## Fm-3m ThO$_{2}$(110)/F-43m CdS(110)
ML-r2SCAN+rVV10 with HSE06 band edges results
valence band lineup (ThO$_{2}$ measured from CdS): -1.31 eV

## R-3c RhF$_{3}$(01-12)/Pm-3m CsBr(110)
ML-r2SCAN+rVV10 with HSE06 band edges results
valence band lineup (RhF$_{3}$ measured from CsBr): -0.63 eV

## Cmcm KCuO2(010) on Fm-3m PbSe(100)
ML-r2SCAN+rVV10 with HSE06 band edges results
valence band lineup (KCuO$_{2}$ measured from PbSe): -0.75 eV

## P-4m2 InGaP$_{2}$(100) [zincblende (110)]/I4$_{1}$/amd BaCu$_{2}$O$_{2}$(001)
ML-r2SCAN+rVV10 with HSE06 band edges results
valence band lineup (InGaP$_{2}$ measured from BaCu$_{2}$O$_{2}$): 0.33 eV

## R3m BaTiO$_{3}$(11-20)/P6$_{3}$mc AlN(0001)A
ML-r2SCAN+rVV10 with HSE06 band edges results
valence band lineup (BaTiO$_{3}$ measured from AlN): -1.02 eV

## C2/m Zn$_{2}$V$_{2}$O$_{7}$(110)/P6$_{3}$/mmc MoS$_{2}$(0001)
ML-r2SCAN+rVV10 with HSE06 band edges results
valence band lineup (Zn$_{2}$V$_{2}$O$_{7}$ measured from MoS$_{2}$): -2.54 eV

## P-43m Cu$_{3}$TaS$_{4}$(110)/C2/c GdNbO$_{4}$(010)
ML-r2SCAN+rVV10 with HSE06 band edges results
remark: 4f levels left out
valence band lineup (Cu$_{3}$TaS$_{4}$ measured from GdNbO$_{4}$): 3.10 eV

## Pnma AlO$_{2}$H(100)/Pnma GeS(100)
ML-r2SCAN+rVV10 with HSE06 band edges results
valence band lineup (AlO$_{2}$H measured from GeS): -2.91 eV

## R-3m ScAlCO(01-12)/P4$_{2}$/mnm ZnF$_{2}$(100)
ML-r2SCAN+rVV10 with HSE06 band edges results
valence band lineup (ScAlCO measured from ZnF$_{2}$): 5.20 eV

## R-3m RbErS2(10-14) on P-4m2 AlInP2(100) [zincblende (110)]
ML-r2SCAN+rVV10 with HSE06 band edges results
remark: 4f levels left out
valence band lineup (RbErS$_{2}$ measured from AlInP$_{2}$): -0.90 eV

## Pm-3m SrTiO$_{3}$(100)/P4/nmm BOF(001)
ML-r2SCAN+rVV10 with HSE06 band edges results
valence band lineup (SrTiO$_{3}$ measured from BOF): 3.79 eV

## Cmc2$_{1}$ BaZnF$_{4}$(110)/R-3m NaHoS$_{2}$(10-14)
ML-r2SCAN+rVV10 with HSE06 band edges results
remark: 4f levels left out
valence band lineup (BaZnF$_{4}$ measured from NaHoS$_{2}$): -3.43 eV

## F-43m BP(110)/Pnma GeS(001)
ML-r2SCAN+rVV10 with HSE06 band edges results
valence band lineup (BP measured from GeS): -0.07 eV

## Fddd InOF(101)/F-43m VFeSb(110)
ML-r2SCAN+rVV10 with HSE06 band edges results
valence band lineup (InOF measured from VFeSb): -2.76 eV

## I4/mcm TlInSe$_{2}$(211)/Pm-3m SrTiO$_{3}$(100), lattice match 3
ML-r2SCAN+rVV10 with HSE06 band edges results
valence band lineup (TlInSe$_{2}$ measured from SrTiO$_{3}$): 2.35 eV

## Pn-3m SiC$_{2}$N$_{4}$(100)/Fm-3m BaO(100)
ML-r2SCAN+rVV10 with HSE06 band edges results
valence band lineup (SiC$_{2}$N$_{4}$ measured from BaO): -1.37 eV